These calculated values have been blurred a little, so none is exact

{"compound": "α-aluminum oxide", "space_group": "No. 167", "system": "nitrogen-zinc pair (N(O)–Zn(Al))", "method": "approximate HSE06", "Eb (energy released on pairing) for neutral pair from neutral constituents [eV]": 1.51}
{"compound": "2H-tungsten disulfide", "space_group": "No. 194", "system": "chlorine-hydrogen pair (Cl(S)–H(i))", "method": "approximate HSE06", "Eb (energy released on pairing) for Fermi energy at mid-gap [eV]": 0.36}
{"compound": "m-hafnia", "system": "sulfur-scandium pair (S(O)–Sc(Hf))", "method": "approximate HSE06", "remark": "the host may rearrange around S_O–Sc_Hf(+7); S_O–Sc_Hf(+7) may not be converged; S_O(+8) may not be converged; a level of S_O–Sc_Hf may be missing", "Eb (energy released on pairing) for S(O)^+8 + Sc(Hf)^-1 -> (S(O)–Sc(Hf))^+7 [eV]": 2.79}
{"compound": "cubic diamond (carbon)", "system": "arsenic-nitrogen pair (As(C)–N(C))", "method": "approximate HSE06", "Eb (energy released on pairing) for As(C)^+1 + N(C)^0 -> (As(C)–N(C))^+1 [eV]": 0.85}